formula, space group, system, functional, remark, result
orthorhombic Mg₂Pd₂Ga, Pnna, -, ML-r2SCAN, without LO-TO splitting, highest optical phonon frequency at Γ 286 cm^-1
trigonal Fr₃Pb₂ZnF₉, P-3m1, -, ML-HSE06, -, estimated bandgap energy 5.2 eV
monoclinic Ti₈Al₇Co₈Si, C2, -, ML-r2SCAN, -, bulk modulus B0 158 GPa
"amorphous SiO₂/HfO₂ with a mixed-oxide dipole layer (50% Sc, 50% Na)", -, -, ML-r2SCAN, a learned potential made the glass; this method failed a lab check; the HfO2 is largely crystalline, threshold voltage shift ΔVth -0.96 V
orthorhombic Y₃FeO₆, Cmc2₁, -, ML-r²SCAN+U, -, estimated bandgap energy 3.1 eV
α-chromium, -, La in dilute solid solution, ML-r2SCAN, -, impurity solution energy relative to its pure element 4.8 eV
monoclinic RbCrGeSe₃, P2₁/m, "neutral chromium vacancy, chromium chemical potential at its upper limit", ML-r²SCAN+rVV10, -, defect formation enthalpy ΔHf 3.6 eV
Rb2YbMgBi2, P-4m2, Sn on Bi's site, ML-HSE06, further charges may be stable, trap level Et − Ev (-1/0) 0.6 eV